Output of a DFT surrogate for known or invented materials

Calculations on CsTaMoO6 in Ima2 with ML-DFT-r2SCAN yield a B0 of 98 GPa.

With ML-DFT-r2SCAN, we obtain for Ge2Sb2Rh in C2/m, monoclinic a ΔHf of -0.16 eV per atom.

With ML-DFT-r2SCAN, we obtain for LaAg2GaS4 in I222 a ΔHf of -1.09 eV per atom.

Calculations on Sr4ZrO6 in R-3c with ML-DFT-r2SCAN yield a shear modulus G of 51 GPa.